Throughout this document, values are a machine-learned model's estimates of what the named functional would produce, not calculations or measurements. Some random noise has been added.

For the relaxed adhesion energy (work per area to split the interface, minimized over which surface keeps the impurity) of the Au (111)/SnO₂ (110) interface with H at a dose of 3.5e14 cm^-2 (remark: this method failed a lab check: a work of adhesion's change between two substrates), ML-r²SCAN+rVV10 yields 0.4 J m-2.
If you need the relaxed separation energy per unit area for Si₂N₂O (010) covered first with Si at a coverage of 0.86 ML and then with Cr (110) (remark: not checked against measurements), ML-r2SCAN meta-GGA gives 2.1 J m-2.
The value we adopt for the ML-r2SCAN meta-GGA work of separation after relaxation of AgMg (110)/MoB (112) with 2.6 atoms of B per square nanometre between film and substrate (remark: not checked against measurements) is about 2.2 J m-2.
Turning to a film of Cr (110) on NbO (110) with a sheet density of 1.3e15 Cl atoms per cm² at the interface (remark: this method has passed no lab check, and failed one on pairs that react), the ML-r²SCAN+rVV10 relaxed work of separation amounts to about 2.0 J m-2.
The ML-r2SCAN meta-GGA functional places the work of separation for the Ni (111)/RuO₂ (110) interface with 1/2 ML of S (remark: not checked against measurements) at 0.6 J m-2.
Based on ML-r2SCAN meta-GGA, the work of separation (relaxed, with the impurity staying on whichever surface gives the lower energy) for the NiAl (110)/WB (112) stack with 3/4 ML of Mg between the layers (remark: not checked against measurements) is estimated at 1.9 J m-2.
Modelling the Ga (010)/Ta-terminated tungsten carbide-type TaN (101̄1) interface with Cl at 1/2 monolayer coverage (remark: not checked against measurements) with ML-r2SCAN meta-GGA, one finds that the interfacial work of separation is about 1.0 J m-2.
Our ML-r2SCAN meta-GGA estimate of the interfacial work of separation (both surfaces relaxed, impurity retained by the one that binds it more strongly) for an interface holding 13.4 atoms/nm² of Al between Zn (0001) and NbB (111) (remark: not checked against measurements) is 1.36 J m-2.
With exchange and correlation described by ML-r2SCAN meta-GGA, the impurity-modified work of separation for Cu (001) deposited over S at an areal density of 5.7 nm^-2 on V₂O₅ (001) (remark: not checked against measurements) is about 0.0 J m-2.
For the film-substrate work of separation (including relaxation, with the impurity remaining on the surface where it is more stable) for the Sb (0001)/KMgF₃ (110) boundary decorated with an amount of B equivalent to 0.88 ML (remark: this method failed a lab check: a work of adhesion's change between two substrates), the ML-r²SCAN+rVV10 value is 0.40 J m-2.
Within the ML-r²SCAN+rVV10 approximation, the impurity-modified work of separation for the In (101)/4H-type SiC (112̄0) interface after the addition of Cl at 0.75 monolayer coverage (remark: this method failed its lab check) takes the value 1.45 J m-2.
In the ML-r²SCAN+rVV10 description of Ag (111) on Ti-terminated Ti₂SC (0001) with 9.7e14 atoms/cm² of N between them (remark: this method has passed no lab check, and failed one on pairs that react), the work of separation (relaxed separated slabs minus the joined interface, per unit area, with the impurity on its preferred side) is about 1.2 J m-2.
Applied to a film of Sn (100) on β-silicon nitride-type Si₃N₄ (0001) with 12.0 atoms of P per square nanometre at the interface (remark: this method failed its lab check), ML-r²SCAN+rVV10 gives the separation energy per unit area (after relaxation, impurity kept on the side that minimizes the energy) as about 0.94 J m-2.
The relaxed interfacial work of separation for Ir (111) on RuO₂ (101) with 1.0e15 atoms/cm² of N between them (remark: not checked against measurements), according to ML-r2SCAN meta-GGA, is 0.67 J m-2.
In the ML-r²SCAN+rVV10 description of the Pt (111)/IrO₂ (110) stack with a sheet density of 1.1e15 B atoms per cm² between the layers (remark: this method has passed no lab check, and failed one on pairs that react), the impurity-modified work of separation is 4.18 J m-2.
Next is Mo₂C (110) coated with Al (001), with O at 6.7 atoms per nm² at the boundary (remark: not checked against measurements), where ML-r2SCAN meta-GGA puts the film-substrate work of separation (including relaxation, with the impurity remaining on the surface where it is more stable) at 2.4 J m-2.
In the ML-r2SCAN meta-GGA description of the Rh (001)-on-polar orthorhombic hafnia-type ZrO₂ (100) interface carrying 4.9 atoms of O per square nanometre (remark: not checked against measurements), the work of separation is about 1.6 J m-2.
The interfacial work of separation (both surfaces relaxed, impurity retained by the one that binds it more strongly) that ML-r²SCAN+rVV10 assigns to Na (110) deposited over a sheet density of 3.7e14 Cl atoms per cm² on Sc₂O₃ (110) (remark: this method failed a lab check: a work of adhesion's change between two substrates) is 0.77 J m-2.
